Approximate values: calculated results with some random noise added.

Note that the approximate r2SCAN E_m in the (0 0 1) plane (upper bound) for W migration by the interstitial mechanism in InGaZnO4 (P2/m, ordered crystalline, charge +6) (remark: In r2SCAN a form with the displaced host atom further from the guest, or the host further rearranged, lies up to 2.0 eV below the lowest compact form) is 2.38 eV.
In the case of interstitial vanadium diffusion in tetragonal tin(II) oxide (doubly positive, unpaired electrons: 3), the three-dimensional diffusion barrier (upper limit) from approximate r2SCAN is about 1.63 eV.
The approximate r2SCAN E_m in the (0 1 0) plane (upper bound) for Ag migration by the interstitial mechanism in HfO2 (Pca21, polar orthorhombic, charge 0, unpaired electrons: 1) is about 1.75 eV.
Density functional theory with approximate r2SCAN puts the three-dimensional diffusion barrier (upper limit) for interstitial S diffusion in orthorhombic disilicon dinitride oxide (net charge 0) at about 2.82 eV.
